Estimates for ideal, clean interfaces

When the cubic PbTe(100)/cubic MgSe2(100) interface is calculated with estimated r2SCAN+rVV10, the work of separation is 0.66 J/m². When the tetragonal Cr5B3(101)/hexagonal Dy(0001) interface is calculated with estimated r2SCAN+rVV10, the work of separation is 4.27 J/m². We ran estimated r2SCAN+rVV10 on Fd-3m ZrMo2(100) on R-3m RbLaO2(0001) (remark: this method failed a lab check: work of separation) and found that its work of separation is 0.46 J/m². When Fm-3m NaCl(110) on I4mm BaSrTi2O6(100) [perovskite (110)] is calculated with estimated r2SCAN+rVV10, the work of separation is 0.64 J/m². When a film of V(110) on rutile-structured GeO2(101) is calculated with estimated r2SCAN+rVV10 (remark: this method failed a lab check: a work of adhesion's change between two substrates), the work of separation is 5.23 J/m². We ran estimated r2SCAN+rVV10 on the cubic BeS(100)/tetragonal ZrO2(100) interface and found that its work of separation is 1.97 J/m². When the cubic Fe(100)/tetragonal FePt(001) interface is calculated with estimated r2SCAN+rVV10, the work of separation is 4.44 J/m². When the α-V3S(110)/thortveitite-type In2Si2O7(010) interface is calculated with estimated r2SCAN+rVV10 (remark: this method failed a lab check: work of separation), the work of separation is 2.72 J/m².